Estimated by a model fitted to DFT

{"formula": "m-zirconium oxide", "case": "P(O)-Ti(Zr) complex", "xc": "estimated HSE06", "binding energy of the complex (positive means attraction) for EF at the CBM [eV]": 0.05}
{"formula": "ordered Hf0.5Zr0.5O2", "sg": "Pc", "case": "migration of the Ca interstitial, ordered ferroelectric, 2+ charge state", "xc": "ML-estimated r2SCAN", "migration barrier [eV]": 2.13}
{"formula": "GaSb (gallium antimonide)", "case": "migration of the S interstitial, 2+ charge state", "xc": "ML-predicted r2SCAN", "migration barrier [eV]": 0.97}
{"formula": "sapphire (aluminium oxide)", "case": "K(i)-N(i) complex", "xc": "ML-estimated HSE06", "remark": "shallow levels aren't counted", "(0/2-) level relative to the valence band maximum [eV]": 7.91}
{"formula": "SiC", "sg": "P63mc", "case": "Co migration by the vacancy mechanism, 4H, on C's site, paired with a vacancy of C, charge +1", "xc": "ML-predicted HSE06", "migration barrier [eV]": 5.05}
{"formula": "ZnO (zinc(II) oxide)", "case": "diffusion of O-site I via O vacancies, 1+ charge state", "xc": "ML-estimated r2SCAN", "migration barrier [eV]": 2.76}
{"formula": "SrTiO3", "sg": "I4/mcm", "case": "Si migration by the vacancy mechanism, tetragonal, on O's site, paired with a vacancy of O, charge 0", "xc": "ML-predicted HSE06", "migration barrier [eV]": 1.67}
{"formula": "In2O3 (indium sesquioxide)", "sg": "Ia-3", "case": "migration of the Ni interstitial, bixbyite, 3+ charge state", "xc": "surrogate HSE06", "migration barrier [eV]": 1.09}
{"formula": "monoclinic hafnium dioxide", "sg": "P21/c", "case": "Be(Hf)-N(O) complex", "xc": "estimated HSE06", "binding energy of the complex (positive means attraction) for EF at midgap [eV]": -0.58}
{"formula": "InGaZnO4 (IGZO)", "sg": "P2/m", "case": "Sr(Ga)-Sr(In) complex, chemically ordered alloy", "xc": "estimated HSE06", "remark": "shallow levels aren't counted", "acceptor ionization energy (0/1-) [eV]": 0.75}
{"formula": "TiO2", "sg": "P42/mnm", "case": "Ta migration by the interstitial mechanism, rutile, charge +2", "xc": "ML-r2SCAN", "migration barrier [eV]": 1.83}
{"formula": "β-gallia", "sg": "C2/m", "case": "Cl(i)-Li(i) complex", "xc": "ML-predicted HSE06", "binding energy of the complex (positive means attraction) for Cl(i)^1+ + Li(i)^1+ → (Cl(i)–Li(i))^2+ [eV]": -0.08}